Estimated by a model fitted to DFT

ML-estimated r2SCAN+rVV10 gives the Ni2Si(101) [Pnma]/Au2O3(110) [Fdd2] interface (remark: this method failed a lab check: work of separation) a work of separation of 4.7 J/m².

ML-estimated r2SCAN+rVV10 gives the MoB2(10-11) [R-3m]/La2O3(01-11) [P-3m1] interface (remark: this method failed a lab check: work of separation) a work of separation of 1.4 J/m².

ML-estimated r2SCAN+rVV10 gives Pnma Ni2Si(001) on I-4 Zr3Te(101) a work of separation of 3.4 J/m².

ML-estimated r2SCAN+rVV10 gives P-31m Ta2N(11-2-1) on P63/mmc Ti3Al(10-10) a work of separation of 4.5 J/m².